Surrogate-model predictions

{"formula": "4H-SiC", "sg": "P63mc", "case": "B on C's site next to interstitial N", "xc": "surrogate HSE06", "association energy (positive if bound) for B_C[0] + N_i[2+] -> (B_C–N_i)[2+] [eV]": 3.44}
{"formula": "ferroelectric orthorhombic HfO2", "case": "Ag_Hf-C_i complex", "xc": "ML-estimated HSE06", "association energy (positive if bound) for Ag_Hf[3-] + C_i[2-] -> (Ag_Hf–C_i)[5-] [eV]": -0.34}
{"formula": "hexagonal GaN", "case": "Si_N-Zn_Ga complex", "xc": "ML-estimated HSE06", "association energy (positive if bound) for Si_N[+] + Zn_Ga[-] -> (Si_N–Zn_Ga)[0] [eV]": 1}